ML estimates (not simulated directly):

crystal, space group, system, method, result
Ba2HgF6, "Cmce, no. 64", at 300 K, ML-r2SCAN, isotopically pure lattice thermal conductivity 1.5 W/m-K
LuGaGeO5, "Pbam, no. 55", at 300 K, ML-r2SCAN, isotopically pure lattice thermal conductivity 8 W/m-K
Ba7SrTa32O88, "P312, no. 149", at 300 K, ML-r2SCAN, isotopically pure lattice thermal conductivity 2.1 W/m-K
Mn2Cd4Ag3B3S12, "Pmn2_1, no. 31", at 300 K, ML-r2SCAN, isotopically pure lattice thermal conductivity 1.0 W/m-K
Mn2ZnSnGe2F12, "P-1, no. 2", at 300 K, ML-r2SCAN+U, isotopically pure lattice thermal conductivity 0.9 W/m-K
S5N4, "P-4m2, no. 115", temperature: 300, ML-r2SCAN, "isotope-pure κph at T = 300 K, averaged over directions (BTE, r2SCAN) 2.2 W/m-K"
Tc(HF2)F4, "P-1, no. 2", at 300 K, ML-r2SCAN+rVV10, isotopically pure lattice thermal conductivity 2.0 W/m-K
CH4CoN3, "P-1, no. 2", at 300 K, ML-r2SCAN+rVV10, isotopically pure lattice thermal conductivity 3 W/m-K